README: all listed values are machine-learned estimates of what the stated method would give and should not be cited as calculations or measurements. Some random noise has been added.

Applied to a layer of NiAl(110) on a substrate of LaAlO₃(10-10) (rhombohedral perovskite type) with 8.6e14 chlorine atoms per square centimetre sandwiched between them (remark: this method failed a lab check: a work of adhesion's change between two substrates), surrogate r²SCAN+rVV10 gives the interfacial work of separation as 0.48 J/m2.
Property: binding energy (positive if they attract) (between neutral defects); system: Sb on Ti's site next to interstitial Ru in tetragonal SrTiO3 (I4/mcm); surrogate HSE06 value: 0.19 eV.
Based on surrogate HSE06, the binding energy (positive if they attract) (between neutral defects) for a sulfur vacancy next to the vanadium interstitial in 2H-MoS$_2$ is estimated at about 1.7 eV.
Entry for a vanadium atom occupying a Si lattice site adjacent to a Ga atom occupying a Ge lattice site in zincblende Si0.5Ge0.5 (an ordered alloy): surrogate HSE06 binding energy (positive if they attract) (between neutral defects) = 0.9 eV.
The table lists the surrogate r²SCAN relaxed work of separation (impurity left on the energetically preferred surface) for the TiN(001)-on-NbB(010) (CrB type) interface carrying 9.6e14 atoms/cm² of sulfur (remark: not checked against measurements) as 0.63 J/m2.
Here the complex binding energy for neutral defects (positive if bound) for Y on Si's site next to interstitial Sc in α-quartz SiO2 (P3221) is given by surrogate HSE06 as 7.45 eV.
We report the surrogate r²SCAN+rVV10 relaxed separation work for AgMg(110)/Si-terminated Ti₃SiC₂(0001) (312 MAX type) with 13.4 hydrogen atoms per square nanometre between film and substrate (remark: this method has passed no lab check, and failed one on pairs that react) as about 0.8 J/m2.
[surrogate HSE06] The pairing energy for neutral pair from neutral constituents (energy released on pairing) for the As–Nb complex (As_Ge–Nb_i) in diamond-cubic Ge (Fd-3m) is about 0.7 eV.
For the Pt(001)/SrMoO₄(112) (scheelite type) stack with 1/3 ML of fluorine between the layers (remark: this method failed a lab check: a work of adhesion's change between two substrates), surrogate r²SCAN+rVV10 gives the relaxed work of separation (impurity left on the energetically preferred surface) as about 1.0 J/m2.
Within surrogate HSE06, the capture energy (drop in energy on adding one neutral interstitial to the neutral cluster) for a cluster of four Al substituted next to a vacancy in germanium with an extra hafnium atom between lattice sites attached comes to 1.8 eV.
Here the binding energy (positive if they attract) (between neutral defects) for the (W_Ga–Si_As) defect complex in CuAu-I ordered GaInAs2 (long-range-ordered alloy) is given by surrogate HSE06 as 0.00 eV.
The binding energy of the added interstitial for a monovacancy with three Se substituted in its first shell in diamond cubic Si with a single zirconium interstitial attached (remark: all defects neutral), according to surrogate HSE06, is 2.0 eV.
